According to ML-r2SCAN, Cu₇₄Nb₇Si₁₉ amorphous alloy (at.%) (remark: a learned potential made the glass; the modulus is about 15% above a fully relaxed glass's) has an elastic modulus (E) of 109 GPa.
According to ML-r2SCAN+rVV10, a-As₅₄Te₂₆Se₂₀ (at.%) (remark: a learned potential made the glass) has an elastic modulus (E) of 19 GPa.
At the ML-r2SCAN+rVV10 level, amorphous Hf66K19Ge15 oxide (remark: a learned potential made the glass) shows an elastic modulus (E) of 99 GPa.
At the ML-r2SCAN+rVV10 level, a-SnO₂–WO₃–SiO₂–Bi₂O₃ (37.1 mol% SnO₂, 33 mol% WO₃, 26.8 mol% SiO₂, 3.1 mol% Bi₂O₃) (remark: a learned potential made the glass) shows an elastic modulus (E) of 58 GPa.
According to ML-r2SCAN+rVV10, a-GeO₂–PbO–TiO₂ (42 mol% GeO₂, 33 mol% PbO, 25 mol% TiO₂) (remark: a learned potential made the glass) has an elastic modulus (E) of 51 GPa.
At the ML-r2SCAN+rVV10 level, amorphous B92Ba8 oxide (remark: a learned potential made the glass) shows an elastic modulus (E) of 38 GPa.
At the ML-r2SCAN+rVV10 level, a-In₂O₃–Ga₂O₃–SnO₂–ZnO (29.9 mol% In₂O₃, 19.4 mol% Ga₂O₃, 37.3 mol% SnO₂, 13.4 mol% ZnO) (remark: a learned potential made the glass) shows an elastic modulus (E) of 115 GPa.
According to ML-r2SCAN, W₅₄Co₁₈B₂₈ amorphous alloy (at.%) (remark: a learned potential made the glass; the modulus is about 15% above a fully relaxed glass's) has an elastic modulus (E) of 266 GPa.